ML estimates for possibly hypothetical materials (not simulated directly):

ZnSr<sub>3</sub>Si<sub>2</sub> (P2<sub>1</sub>/c); ML-r2SCAN; incompressibility: 33 GPa
IrRhCa (P-6m2); ML-r2SCAN; incompressibility: 136 GPa
WBaSi (P4/nmm); ML-r2SCAN+rVV10; incompressibility: 33 GPa
Ga4Si3O12 (C2/m); ML-r2SCAN; incompressibility: 187 GPa
Al<sub>4</sub>Au<sub>2</sub>La<sub>3</sub> (I-42m); ML-r2SCAN; incompressibility: 69 GPa
AlAu<sub>5</sub>Pt<sub>6</sub> (Imm2); ML-r2SCAN; incompressibility: 203 GPa
SrCdTiTe4 (Ama2); ML-r2SCAN+rVV10; incompressibility: 26 GPa
Dy<sub>4</sub>S<sub>3</sub>Br (P6<sub>3</sub>/mmc); ML-r2SCAN; incompressibility: 83 GPa
Nb<sub>3</sub>Y<sub>21</sub>Na<sub>6</sub>B<sub>24</sub>C<sub>8</sub> (R-3m); ML-r2SCAN; incompressibility: 74 GPa
Cu<sub>2</sub>CaTe<sub>2</sub> (R-3m); ML-r2SCAN; incompressibility: 55 GPa
ZnCuLi<sub>4</sub>Si<sub>2</sub> (P-6m2); ML-r2SCAN; incompressibility: 60 GPa
Sr2CuO2Br2 (I4/mmm); ML-r2SCAN+rVV10; incompressibility: 50 GPa
Bi<sub>7</sub>Ta<sub>6</sub> (C2/m); ML-r2SCAN; incompressibility: 42 GPa
BiFe<sub>2</sub>InTl<sub>2</sub>Li<sub>2</sub>Se<sub>8</sub> (I-4); ML-r2SCAN+rVV10; incompressibility: 30 GPa
S<sub>2</sub>NH<sub>2</sub> (P-3m1); ML-r2SCAN+rVV10; incompressibility: 19 GPa
Pt<sub>2</sub>Hg<sub>2</sub>Ag<sub>7</sub>MnRb (P31m); ML-r2SCAN; incompressibility: 56 GPa